# Values estimated by a neural network

Q: What does ML-r2SCAN+rVV10 give for Cd$_3$Sn$_2$GeSb$_3$P$_3$ (space group Cc)?
A: The shear modulus is 25.6 GPa.

Task: estimate the ML-PBEsol result for the (0001) ZrMo$_4$WN$_7$ surface (space group P$\bar{3}$).
Answer: work function 4.87 eV